Output of a DFT surrogate for possibly hypothetical materials:

ML-r²SCAN gives Ru3W on an a-HfO2 substrate (remark: a learned potential made the glass) a work of separation with slabs frozen at the interface geometry of 2.15 J m⁻².
ML-r²SCAN gives crystalline Pd3HfC4 on an a-ZrO2 substrate (remark: a learned potential made the glass) a work of separation with slabs frozen at the interface geometry of 2.10 J m⁻².
ML-r²SCAN predicts that crystalline NbWC2 on amorphous ZrO2 with 4.5 O/nm² between them (remark: a learned potential made the glass) has a work of separation with slabs frozen at the interface geometry of 3.08 J m⁻².
ML-r²SCAN predicts that largely disordered CrTc on amorphous HfO2 with 2 O/nm² between them (remark: a learned potential made the glass) has a work of separation with slabs frozen at the interface geometry of 2.88 J m⁻².
ML-r²SCAN predicts that crystalline HfTaN2 on an a-HfSiO4 substrate (remark: a learned potential made the glass) has a work of separation with slabs frozen at the interface geometry of 0.79 J m⁻².
ML-r²SCAN predicts that largely disordered Ru3Ti on an a-ZrO2 substrate (remark: a learned potential made the glass) has a work of separation with slabs frozen at the interface geometry of 3.39 J m⁻².
ML-r²SCAN gives TiSr on an a-HfSiO4 substrate (remark: a learned potential made the glass) a work of separation with slabs frozen at the interface geometry of 2.63 J m⁻².
ML-r²SCAN gives largely disordered Cr3V on amorphous HfO2 (remark: a learned potential made the glass) a work of separation with slabs frozen at the interface geometry of 3.54 J m⁻².
ML-r²SCAN predicts that CoTl on an a-Al2O3 substrate (remark: a learned potential made the glass) has a work of separation with slabs frozen at the interface geometry of 0.28 J m⁻².
ML-r²SCAN gives WTa on an a-Al2O3 substrate (remark: a learned potential made the glass) a work of separation with slabs frozen at the interface geometry of 2.93 J m⁻².
ML-r²SCAN predicts that Zr3Os on an a-HfSiO4 substrate (remark: a learned potential made the glass) has a work of separation with slabs frozen at the interface geometry of 2.60 J m⁻².
ML-r²SCAN gives VAl on amorphous Al2O3 (remark: a learned potential made the glass) a work of separation with slabs frozen at the interface geometry of 1.53 J m⁻².